Values estimated by a neural network for real and hypothetical materials (not first-principles results).

compound, symmetry, theory, linear birefringence
monoclinic CsC2AsH6Se2, C2/c, ML-HSE06, 0.173